| Crystal | Space group | System | Theory | Remark | Result |
|---|---|---|---|---|---|
| InSbS₄ | P1̄, no. 2 | - | ML-r2SCAN+rVV10 | - | predicted bandgap 1.3 eV |
| GaAs₁₋ₓPₓ (x = 0.6875)–Hg₀.₂₅Cd₀.₇₅S₀.₈₇₅Te₀.₁₂₅ heterointerface, (110) orientation, at the in-plane lattice constant of InP | - | - | ML-HSE06 + SOC | this method failed a lab check | ΔEc (Hg₀.₂₅Cd₀.₇₅S₀.₈₇₅Te₀.₁₂₅ relative to GaAs₀.₃₁₂₅P₀.₆₈₇₅) -0.4 eV |
| (010)-oriented LaAuZn₂ surface | Cmcm, no. 63 | - | ML-DFT (r2SCAN) | - | surface energy γ 1.0 J/m^2 |
| ZnSnP₁₄ | Pnma, no. 62 | Si_P | ML-r2SCAN with HSE06 band edges | further charges may be stable | (1+/0) donor level above the valence band 0.4 eV |
| glassy Ga₀.₁₈Ge₀.₁₁Se₀.₇₁ | - | - | ML-r2SCAN+rVV10 | a learned potential made the glass | gravimetric density 4.4 g/cm³ |
| Ba₂RhAu | Amm2, no. 38 | - | ML-DFT (r2SCAN) | - | bulk modulus B 36 GPa |
| SrScF₅ | Immm, no. 71 | - | ML-DFT (r2SCAN) | - | valence-band hole effective mass 6 m0 |
| CaHfO₃–NaTaO₃ heterointerface, (001) orientation, at the in-plane lattice constant of AgNbO₃ | - | - | an ML model of a dielectric-dependent hybrid + SOC | this method failed a lab check | ΔEv (CaHfO₃ relative to NaTaO₃) -0.1 eV |
| AgNbO3/BiScO3 on GdScO3(001) | - | - | an ML model of a dielectric-dependent hybrid + SOC | this method failed a lab check | ΔEv (AgNbO₃ relative to BiScO₃) 0.0 eV |
| ordered Cs₀.₇₅Li₀.₂₅Br | Cmmm, no. 65 | - | ML-r2SCAN+rVV10 | - | CBM effective mass 0.4 m0 |
| film of orthorhombic LaInO₃(100) on cubic MnS(100) | - | - | ML-r2SCAN+rVV10 | this method failed a lab check | separation work 1.2 J/m^2 |
| (201)-oriented MgSb₂F₁₂ surface | P1̄, no. 2 | from the bulk band edges | ML-DFT (r2SCAN) | - | ionisation energy 11.3 eV |
| DyBe₃NbGe₂O₁₁ | P6̄, no. 174 | V_O, at the allowed chemical potentials that minimize its formation energy | ML-r2SCAN with HSE06 band edges | further charges may be stable | defect formation energy at mid-gap 0.8 eV |
| amorphous Sc₀.₇Ga₀.₃O₁.₅/4H-SiC interface | - | - | ML-r2SCAN with hybrid band edges | a learned potential made the glass; this method failed a lab check | conduction band offset (CBO, Sc₀.₇Ga₀.₃O₁.₅ minus 4H-SiC) 0.4 eV |
| (101̄4)-oriented ZrZn₂Ga surface | R3̄m, no. 166 | - | ML-DFT (PBEsol) | - | surface energy γ 1.6 J/m^2 |
| CaBr₃H | P1, no. 1 | - | ML-hybrid DFT (HSE06) | - | predicted bandgap 5.5 eV |
| SrCo₂B₂ | I4/mmm, no. 139 | interstitial strontium diffusion, path: the easiest | ML-r2SCAN on a learned potential's paths | - | diffusion barrier 1.0 eV |
| YCu2 on Ga2AsSb(001) | - | - | ML-DFT (r2SCAN) | - | interfacial energy per unit area (γ_int) -0.8 J/m^2 |
| film of trigonal SrMg₂Sb₂(0001) on hexagonal FeSn(0001) | - | - | ML-r2SCAN+rVV10 | this method failed a lab check | separation work 1.5 J/m^2 |
| La₄B₄I₅ | P4₂/mmc, no. 131 | - | ML-r2SCAN+rVV10 | - | Drude plasma frequency 1.7 eV |
| La₅Si₃/O-terminated diamond(001) Schottky contact | - | - | ML-DFT (r2SCAN) | - | interfacial energy per unit area (γ_int) -5.1 J/m^2 |
| glassy AlZrBaBiOxNy (Al:Zr:Ba:Bi = 52:22:14:12, O:N = 52:48) | - | - | ML-r2SCAN+rVV10 | a learned potential made the glass | elastic modulus (E) 108 GPa |
| film of orthorhombic FeSe₂(010) on monoclinic Ga₂O₃(100) | - | - | ML-r2SCAN+rVV10 | this method failed a lab check | separation work 0.4 J/m^2 |
| cubic Nb₃Ge(111)/hexagonal MoTe₂(0001) stack | - | - | ML-r2SCAN+rVV10 with HSE06 band edges | this method failed a lab check | Schottky barrier to the conduction band 0.4 eV |
| Si₈Te₃H₆S₁₀ | Cm, no. 8 | N_S, at the allowed chemical potentials that minimize its formation energy | ML-r2SCAN+rVV10 with HSE06 band edges | further charges may be stable | defect formation energy at mid-gap 2.2 eV |
| Dy6Re4Ge3Pd3O32 | P-6 | - | ML-DFT (r2SCAN) | - | bulk modulus B 124 GPa |
| Hf₂Ni₂AlSb | I4̄2d, no. 122 | V_Ni×, Ni-rich regime | ML-DFT (r2SCAN) | - | formation energy E_f 2.5 eV |
| film of rhombohedral Ba₂BiSbO₆(101̄4) on orthorhombic YScO₃(001) | - | - | ML-r2SCAN+rVV10 | this method failed a lab check | separation work 2.4 J/m^2 |
| (100)-oriented VO₂F surface | Pnma, no. 62 | - | ML-r2SCAN+rVV10 | - | ionisation energy 9.3 eV |
| cubic BAs(100) on monoclinic HfO₂(111̄) | - | - | ML-r2SCAN+rVV10 with HSE06 band edges | - | ΔEv (BAs relative to HfO₂) 4.2 eV |
| CaSnO3/NaSbO3 on BaSnO3(001) | - | - | an ML model of a dielectric-dependent hybrid + SOC | this method failed a lab check | ΔEc (NaSbO₃ relative to CaSnO₃) -1.7 eV |
| Cu | Fm3̄m, no. 225 | dilute V impurity | ML-DFT (r2SCAN) | - | heat of solution with respect to the pure elemental solute 0.8 eV |